Machine-learning estimates, not calculations

ML-r²SCAN+rVV10 run on V₃B₄(001)/Sr₃Sn₂O₇(100) interface (remark: this method failed a lab check: work of separation) finished: ideal work of separation = 1.55 J m-2
ML-r²SCAN+rVV10 run on Pm-3m ScPt(110) on Pm-3m SrTiO3(110) (remark: this method failed a lab check: work of separation) finished: ideal work of separation = 1.78 J m-2
ML-r²SCAN+rVV10 run on Pnma MoGe2(001) on Cmce LaOS(201) (remark: this method failed a lab check: work of separation) finished: ideal work of separation = 1.45 J m-2
ML-r²SCAN+rVV10 run on FeB(110)/BaNb₂O₆(001) interface (remark: this method failed a lab check: work of separation) finished: ideal work of separation = 2.05 J m-2
ML-r²SCAN+rVV10 run on P-6m2 WN(10-12) on I4/m Ti4O5(100) finished: ideal work of separation = 3.74 J m-2
ML-r²SCAN+rVV10 run on Zr(101̄1)/Bi₂Al₄O₉(010) interface (remark: this method failed a lab check: work of separation) finished: ideal work of separation = 3.43 J m-2
ML-r²SCAN+rVV10 run on cubic CdSe(110)/BeSe(110) interface finished: ideal work of separation = 0.27 J m-2
ML-r²SCAN+rVV10 run on Cu(111)/NaTmS₂(101̄4) interface (remark: this method failed a lab check: work of separation) finished: ideal work of separation = 1.18 J m-2
ML-r²SCAN+rVV10 run on Fm-3m NbC(100) on P6422 TaSi2(0001) finished: ideal work of separation = 2.44 J m-2
ML-r²SCAN+rVV10 run on TiSi₂(001) (Fddd)/Sr(101̄0) interface finished: ideal work of separation = 1.6 J m-2
ML-r²SCAN+rVV10 run on R-3m B6As(01-12) on F-43m SiC(111)B finished: ideal work of separation = 4.69 J m-2
ML-r²SCAN+rVV10 run on hexagonal Si₃N₄(101̄0)/NaNO₃(101̄4) interface finished: ideal work of separation = 0.87 J m-2
ML-r²SCAN+rVV10 run on CoSn(202̄1)/Nb₂AlC(0001) interface finished: ideal work of separation = 4.12 J m-2
ML-r²SCAN+rVV10 run on SrGd₂O₄(001)/MgTe₂(110) interface finished: ideal work of separation = 0.67 J m-2
ML-r²SCAN+rVV10 run on In(101)/SrGa₂Te₄(010) interface (remark: this method failed a lab check: work of separation) finished: ideal work of separation = 0.44 J m-2
ML-r²SCAN+rVV10 run on hexagonal GaN(101̄0)/Cu₂HgSiS₄(110) interface finished: ideal work of separation = 0.8 J m-2
ML-r²SCAN+rVV10 run on NiS(112̄0)/NbIr(101) interface finished: ideal work of separation = 3.05 J m-2
ML-r²SCAN+rVV10 run on Ho(101̄1)/Ni₂In₃(011̄1) interface finished: ideal work of separation = 2.66 J m-2
ML-r²SCAN+rVV10 run on CoGe₂(201)/OsAs₂(010) interface (remark: this method failed a lab check: work of separation) finished: ideal work of separation = 1.86 J m-2
ML-r²SCAN+rVV10 run on NiAs(101̄1)/ErSb(100) interface finished: ideal work of separation = 1.62 J m-2
ML-r²SCAN+rVV10 run on cubic SrZrO₃(100)/Ba₂ZrO₄(001) interface finished: ideal work of separation = 2.62 J m-2
ML-r²SCAN+rVV10 run on R-3m Bi2Te2Se(0001) on P-3m1 CaMg2As2(0001) finished: ideal work of separation = 0.51 J m-2
ML-r²SCAN+rVV10 run on Sc₅Ge₃(101̄0)/ErAuSn(110) interface (remark: this method failed a lab check: work of separation) finished: ideal work of separation = 2.51 J m-2
ML-r²SCAN+rVV10 run on PaAs(100)/Al₄C₃(0001) interface (remark: this method failed a lab check: work of separation) finished: ideal work of separation = 0.96 J m-2
ML-r²SCAN+rVV10 run on hexagonal MoTe₂(0001)/Pr₂O₂S(0001) interface finished: ideal work of separation = 0.34 J m-2
ML-r²SCAN+rVV10 run on Fm-3m ScS(100) on I4/mcm Cr5B3(001) finished: ideal work of separation = 3.25 J m-2
ML-r²SCAN+rVV10 run on SrPd₂(100)/Si₃Ge(210) [diamond structure (310)] interface (remark: this method failed a lab check: work of separation) finished: ideal work of separation = 2.81 J m-2
ML-r²SCAN+rVV10 run on PtGe(001)/Tm(0001) interface finished: ideal work of separation = 3.84 J m-2
ML-r²SCAN+rVV10 run on TmAu(110)/ScNiSb(110) interface (remark: this method failed a lab check: work of separation) finished: ideal work of separation = 2.3 J m-2
ML-r²SCAN+rVV10 run on Li₂AgSb(110)/RbLuS₂(101̄1) interface finished: ideal work of separation = 0.49 J m-2
ML-r²SCAN+rVV10 run on Nb(110) on N-terminated ε-TaN-structured TaN(112̄1) (remark: this method has passed no lab check, and failed one on pairs that react) finished: ideal work of separation = 3.98 J m-2
ML-r²SCAN+rVV10 run on Pt(001) on AlN(112̄0) (remark: this method failed its lab check) finished: ideal work of separation = 2.77 J m-2